Approximate values from a learned model for possibly hypothetical materials

When the interface of In$_{0.875}$Ga$_{0.125}$P with In$_{0.25}$Ga$_{0.75}$P, pseudomorphic on GaAs(001) is calculated with ML-HSE06 + spin-orbit coupling (remark: this method failed a lab check), the E$_{v}$(In$_{0.875}$Ga$_{0.125}$P) - E$_{v}$(In$_{0.25}$Ga$_{0.75}$P) is 0.1 eV.
We ran ML-HSE06 + spin-orbit coupling on the interface of Zn$_{0.6875}$Mg$_{0.3125}$Se with Al$_{0.1875}$Ga$_{0.8125}$As, pseudomorphic on AlP$_{0.8125}$Sb$_{0.1875}$(001) (remark: this method failed a lab check) and found that its E$_{v}$(Zn$_{0.6875}$Mg$_{0.3125}$Se) - E$_{v}$(Al$_{0.1875}$Ga$_{0.8125}$As) is -1.1 eV.
When GaAs0.125P0.625Sb0.25/In0.25Al0.75As on In0.625Al0.375As(001) is calculated with ML-HSE06 + spin-orbit coupling (remark: this method failed a lab check), the E$_{v}$(GaAs$_{0.125}$P$_{0.625}$Sb$_{0.25}$) - E$_{v}$(In$_{0.25}$Al$_{0.75}$As) is 0.6 eV.
We ran ML-HSE06 + spin-orbit coupling on Al0.125Ga0.875Sb/Al0.3125Ga0.6875Sb on Al0.5Ga0.5Sb(001) (remark: this method failed a lab check) and found that its E$_{v}$(Al$_{0.125}$Ga$_{0.875}$Sb) - E$_{v}$(Al$_{0.3125}$Ga$_{0.6875}$Sb) is 0.1 eV.
When the interface of In$_{0.5625}$Ga$_{0.4375}$As with Zn$_{0.5625}$Mg$_{0.4375}$Se, pseudomorphic on In$_{0.344}$Ga$_{0.656}$P(001) is calculated with ML-HSE06 + spin-orbit coupling (remark: this method failed a lab check), the E$_{v}$(In$_{0.5625}$Ga$_{0.4375}$As) - E$_{v}$(Zn$_{0.5625}$Mg$_{0.4375}$Se) is 1.4 eV.
When the interface of GaAs$_{0.5625}$Sb$_{0.4375}$ with In$_{0.0625}$Al$_{0.3125}$Ga$_{0.625}$Sb, pseudomorphic on GaSb(110) is calculated with ML-HSE06 + spin-orbit coupling (remark: this method failed a lab check), the E$_{v}$(GaAs$_{0.5625}$Sb$_{0.4375}$) - E$_{v}$(In$_{0.0625}$Al$_{0.3125}$Ga$_{0.625}$Sb) is -0.1 eV.
We ran ML-HSE06 + spin-orbit coupling on the interface of Al$_{0.875}$Ga$_{0.125}$As$_{0.625}$P$_{0.375}$ with AlP$_{0.625}$Sb$_{0.375}$, pseudomorphic on In$_{0.375}$Al$_{0.625}$As(001) (remark: this method failed a lab check) and found that its E$_{v}$(Al$_{0.875}$Ga$_{0.125}$As$_{0.625}$P$_{0.375}$) - E$_{v}$(AlP$_{0.625}$Sb$_{0.375}$) is -0.3 eV.
When the interface of In$_{0.3125}$Ga$_{0.6875}$As$_{0.75}$Sb$_{0.25}$ with In$_{0.375}$Ga$_{0.625}$P, pseudomorphic on InP(001) is calculated with ML-HSE06 + spin-orbit coupling (remark: this method failed a lab check), the E$_{v}$(In$_{0.3125}$Ga$_{0.6875}$As$_{0.75}$Sb$_{0.25}$) - E$_{v}$(In$_{0.375}$Ga$_{0.625}$P) is 0.5 eV.
When the interface of InAs$_{0.125}$P$_{0.875}$ with In$_{0.25}$Al$_{0.5625}$Ga$_{0.1875}$As$_{0.4375}$Sb$_{0.5625}$, pseudomorphic on InP(001) is calculated with ML-HSE06 + spin-orbit coupling (remark: this method failed a lab check), the E$_{v}$(InAs$_{0.125}$P$_{0.875}$) - E$_{v}$(In$_{0.25}$Al$_{0.5625}$Ga$_{0.1875}$As$_{0.4375}$Sb$_{0.5625}$) is -0.7 eV.
When the interface of In$_{0.4375}$Ga$_{0.5625}$P with Si$_{0.71875}$Ge$_{0.28125}$, pseudomorphic on AlAs(110) is calculated with ML-HSE06 + spin-orbit coupling (remark: this method failed a lab check), the E$_{v}$(In$_{0.4375}$Ga$_{0.5625}$P) - E$_{v}$(Si$_{0.71875}$Ge$_{0.28125}$) is -0.5 eV.
We ran ML-HSE06 + spin-orbit coupling on the interface of In$_{0.375}$Ga$_{0.625}$As$_{0.9375}$Sb$_{0.0625}$ with In$_{0.8125}$Ga$_{0.1875}$As, pseudomorphic on InP(110) (remark: this method failed a lab check) and found that its E$_{v}$(In$_{0.375}$Ga$_{0.625}$As$_{0.9375}$Sb$_{0.0625}$) - E$_{v}$(In$_{0.8125}$Ga$_{0.1875}$As) is 0.0 eV.
We ran ML-HSE06 + spin-orbit coupling on the interface of In$_{0.6875}$Ga$_{0.3125}$As with AlAs, pseudomorphic on GaAs$_{0.5625}$Sb$_{0.4375}$(001) (remark: this method failed a lab check) and found that its E$_{v}$(In$_{0.6875}$Ga$_{0.3125}$As) - E$_{v}$(AlAs) is 0.5 eV.
We ran ML-HSE06 + spin-orbit coupling on In0.8125Ga0.1875As/In0.3125Al0.6875As on AlSb(001) (remark: this method failed a lab check) and found that its E$_{v}$(In$_{0.8125}$Ga$_{0.1875}$As) - E$_{v}$(In$_{0.3125}$Al$_{0.6875}$As) is 0.2 eV.
When In0.875Al0.125As/Al0.9375Ga0.0625As0.8125P0.1875 on InAs(001) is calculated with ML-HSE06 + spin-orbit coupling (remark: this method failed a lab check), the E$_{v}$(In$_{0.875}$Al$_{0.125}$As) - E$_{v}$(Al$_{0.9375}$Ga$_{0.0625}$As$_{0.8125}$P$_{0.1875}$) is 0.1 eV.
When the interface of Zn$_{0.3125}$Cd$_{0.6875}$Se with In$_{0.875}$Ga$_{0.125}$P, pseudomorphic on InP(001) is calculated with ML-HSE06 + spin-orbit coupling (remark: this method failed a lab check), the E$_{v}$(Zn$_{0.3125}$Cd$_{0.6875}$Se) - E$_{v}$(In$_{0.875}$Ga$_{0.125}$P) is -0.3 eV.
When the interface of AlAs$_{0.25}$P$_{0.75}$ with AlP, pseudomorphic on Al$_{0.625}$Ga$_{0.375}$P(110) is calculated with ML-HSE06 + spin-orbit coupling (remark: this method failed a lab check), the E$_{v}$(AlAs$_{0.25}$P$_{0.75}$) - E$_{v}$(AlP) is 0.2 eV.
We ran ML-HSE06 + spin-orbit coupling on the interface of In$_{0.25}$Ga$_{0.75}$As$_{0.625}$Sb$_{0.375}$ with In$_{0.5}$Al$_{0.5}$As, pseudomorphic on InP(110) (remark: this method failed a lab check) and found that its E$_{v}$(In$_{0.25}$Ga$_{0.75}$As$_{0.625}$Sb$_{0.375}$) - E$_{v}$(In$_{0.5}$Al$_{0.5}$As) is 0.7 eV.
We ran ML-HSE06 + spin-orbit coupling on the interface of In$_{0.3125}$Ga$_{0.6875}$As with InAs$_{0.75}$P$_{0.25}$, pseudomorphic on GaSb(110) (remark: this method failed a lab check) and found that its E$_{v}$(In$_{0.3125}$Ga$_{0.6875}$As) - E$_{v}$(InAs$_{0.75}$P$_{0.25}$) is 0.3 eV.
When the interface of In$_{0.25}$Al$_{0.75}$N with Al$_{0.4375}$Ga$_{0.5625}$N, pseudomorphic on GaN(10$\bar{1}$0) is calculated with ML-HSE06 + spin-orbit coupling (remark: this method failed a lab check), the E$_{v}$(In$_{0.25}$Al$_{0.75}$N) - E$_{v}$(Al$_{0.4375}$Ga$_{0.5625}$N) is 0.0 eV.
When the interface of InP with Al$_{0.5625}$Ga$_{0.4375}$Sb, pseudomorphic on GaSb(001) is calculated with ML-HSE06 + spin-orbit coupling (remark: this method failed a lab check), the E$_{v}$(InP) - E$_{v}$(Al$_{0.5625}$Ga$_{0.4375}$Sb) is -0.6 eV.
We ran ML-HSE06 + spin-orbit coupling on In0.1875Al0.8125As/AlAs on In0.6875Al0.3125P(001) (remark: this method failed a lab check) and found that its E$_{v}$(In$_{0.1875}$Al$_{0.8125}$As) - E$_{v}$(AlAs) is 0.1 eV.
We ran ML-HSE06 + spin-orbit coupling on the interface of In$_{0.5625}$Ga$_{0.4375}$P with In$_{0.9375}$Al$_{0.0625}$P, pseudomorphic on Al$_{0.875}$Ga$_{0.125}$As(001) (remark: this method failed a lab check) and found that its E$_{v}$(In$_{0.5625}$Ga$_{0.4375}$P) - E$_{v}$(In$_{0.9375}$Al$_{0.0625}$P) is -0.1 eV.
When the interface of CdS$_{0.8125}$Se$_{0.1875}$ with In$_{0.625}$Al$_{0.25}$Ga$_{0.125}$P, pseudomorphic on ZnSe(110) is calculated with ML-HSE06 + spin-orbit coupling (remark: this method failed a lab check), the E$_{v}$(CdS$_{0.8125}$Se$_{0.1875}$) - E$_{v}$(In$_{0.625}$Al$_{0.25}$Ga$_{0.125}$P) is -0.6 eV.
We ran ML-HSE06 + spin-orbit coupling on the interface of Cd$_{0.375}$Mg$_{0.625}$Te with MgTe, pseudomorphic on CdTe(001) (remark: this method failed a lab check) and found that its E$_{v}$(Cd$_{0.375}$Mg$_{0.625}$Te) - E$_{v}$(MgTe) is 0.3 eV.